| compound | symmetry | method | slope of ln(magnetic moment) vs. ln(volume) |
|---|---|---|---|
| orthorhombic Mo3Ni3B8 | #25 | ML-r2SCAN | 5.12 |
| PdAlCrO6 | P42nm | ML-r2SCAN | 1.69 |
| triclinic Al2FeCoBi4O12 | #2 | ML-r2SCAN+U | 0.09 |
| triclinic Al6Ga4Fe15Si15 | #2 | ML-r2SCAN | 4.79 |